Machine-learning estimates for possibly hypothetical materials (not calculations):

| formula | theory | specific interfacial energy [J/m^2] |
|---|---|---|
| ZrIr₃/4H-SiC(0001) interface | ML-DFT (r2SCAN) | 1.25 |
| TaRh₃/O-terminated diamond(111) interface | ML-DFT (r2SCAN) | -2.75 |
| MoNi₃/AlP(110) interface | ML-DFT (r2SCAN) | 0.84 |
| YGa₂/ZnSe(001) interface | ML-DFT (r2SCAN) | -0.46 |